Machine-learning estimates, not calculations

- P-3m1 Co2AlSi2(01-11) on P-1 Nb2Se9(001): estimated r2SCAN+rVV10 (remark: this method failed a lab check: work of separation) work of separation 1.2 J m-2